At the ML-r2SCAN meta-GGA level, amorphous W0.77B0.23 alloy (remark: a learned potential made the glass) shows a density of 16.65 g/cm3.
According to ML-r²SCAN+rVV10, amorphous Zr60Al40 oxynitride with 45% N (remark: a learned potential made the glass) has a density of 4.76 g/cm3.